Neural-network predictions (not calculations):

crystal & theory & remark & Schottky barrier Φ$_n$ [eV] \\
\hline
YSi (111) on top of B (11-20) & ML-r²SCAN+rVV10 with HSE06 band edges & this method failed a lab check & 1.7 \\
Ta$_3$AlC$_2$ (0001) on top of MgCN$_2$ (01-12) & ML-r²SCAN+rVV10 with HSE06 band edges & this method failed a lab check & 1.8 \\
In (110) on top of InGaSb$_2$ (100) [zincblende (110)] & ML-r²SCAN+rVV10 with HSE06 band edges & this method failed a lab check & 0.1 \\
TiN (100) on top of SrCuAs (0001), fit 2 & ML-r²SCAN+rVV10 with HSE06 band edges & this method failed a lab check & 0.8 \\
Ni$_3$B (001) on top of 4H SiC (10-10) & ML-r²SCAN+rVV10 with HSE06 band edges & this method failed a lab check & 1.8 \\
Zn (0001) on top of SiO$_2$ (100) [P4$_1$2$_1$2] & ML-r²SCAN+rVV10 with HSE06 band edges & this method failed a lab check & 3.4 \\
HfIr$_3$ (110) on top of ZnGa$_2$O$_4$ (110), fit 2 & ML-r²SCAN+rVV10 with HSE06 band edges & this method failed a lab check & 1.0 \\
body-centered cubic W (110) on top of Sb$_2$Al$_4$O$_9$ (010) [Pbam] & ML-r²SCAN+rVV10 with HSE06 band edges & this method failed a lab check & 1.3 \\
Na (110) on top of TlBiTe$_2$ (10-14) & ML-r²SCAN+rVV10 with HSE06 band edges & this method failed a lab check & -0.6 \\
Fm-3m VN(100) on P6322 BaAl2O4(0001) & ML-r²SCAN+rVV10 with HSE06 band edges & this method failed a lab check & 1.5 \\
ZrNi$_3$ (10-10) on top of Mg$_3$P$_2$ (110), fit 2 & ML-r²SCAN+rVV10 with HSE06 band edges & this method failed a lab check & 0.4 \\
I41md NbAs(001) on Pbcn CaNb2O6(100) & ML-r²SCAN+rVV10 with HSE06 band edges & this method failed a lab check & 0.9 \\
P-3m1 Ta2C(10-10) on F-43m InAs(110) & ML-r²SCAN+rVV10 with HSE06 band edges & this method failed a lab check & -0.3 \\
VNi$_3$ (001) on top of Ba$_3$P$_2$O$_8$ (0001) & ML-r²SCAN+rVV10 with HSE06 band edges & this method failed a lab check & 2.0 \\
P-62m Pd2Si(10-10) on Cmcm BaCu4S3(021) & ML-r²SCAN+rVV10 with HSE06 band edges & this method failed a lab check & 0.2 \\
TmIn$_3$ (100) on top of CuGaTe$_2$ (110) & ML-r²SCAN+rVV10 with HSE06 band edges & this method failed a lab check; 4f levels left out & 0.7 \\
Cmcm BaPd(010) on F-43m YNiSb(100) & ML-r²SCAN+rVV10 with HSE06 band edges & this method failed a lab check & 0.2 \\
CoSn (10-10) on top of Pb$_2$O$_3$ (10-1) & ML-r²SCAN+rVV10 with HSE06 band edges & this method failed a lab check & 0.4 \\
I4/mcm Ni2B(101) on I-42d AgGaSe2(101) & ML-r²SCAN+rVV10 with HSE06 band edges & this method failed a lab check & 0.5 \\
LuS (100) on top of ScVO$_4$ (101) & ML-r²SCAN+rVV10 with HSE06 band edges & this method failed a lab check & 0.3 \\
hexagonal YSi$_2$ (11-20) on top of FeGa$_3$ (111), fit 2 & ML-r²SCAN+rVV10 with HSE06 band edges & this method failed a lab check & 0.3 \\
ZrTe (11-20) on top of InSb (110) & ML-r²SCAN+rVV10 with HSE06 band edges & this method failed a lab check & -0.2 \\
TaS$_2$ (0001) on top of ZnTe (110), fit 2 & ML-r²SCAN+rVV10 with HSE06 band edges & this method failed a lab check & 2.1 \\
Co$_2$MnSn (110) on top of ZnGeP$_2$ (101) & ML-r²SCAN+rVV10 with HSE06 band edges & this method failed a lab check & 1.1 \\
TiN (100) on top of ε-GaSe (0001) & ML-r²SCAN+rVV10 with HSE06 band edges & this method failed a lab check & 0.0 \\
Fm-3m ZrN(100) on P41212 TeO2(100) & ML-r²SCAN+rVV10 with HSE06 band edges & this method failed a lab check & 1.4 \\
Ta$_2$B (001) on top of PbZrO$_3$ (001) & ML-r²SCAN+rVV10 with HSE06 band edges & this method failed a lab check & 0.4 \\
NbB (010) on top of cubic ZnS (100) & ML-r²SCAN+rVV10 with HSE06 band edges & this method failed a lab check & 1.5 \\
Fm-3m TiN(100) on P-3m1 Nd2O3(0001) & ML-r²SCAN+rVV10 with HSE06 band edges & this method failed a lab check; 4f levels left out & 1.3 \\
Fm-3m Ag(111) on P63/mmc InSe(0001) & ML-r²SCAN+rVV10 with HSE06 band edges & this method failed a lab check & -0.3 \\
PtSe$_2$ (0001) on top of rhombohedral In$_2$O$_3$ (0001) & ML-r²SCAN+rVV10 with HSE06 band edges & this method failed a lab check & 0.9 \\
Fe$_2$B (001) on top of Bi$_2$O$_3$ (10-1) & ML-r²SCAN+rVV10 with HSE06 band edges & this method failed a lab check & 1.2 \\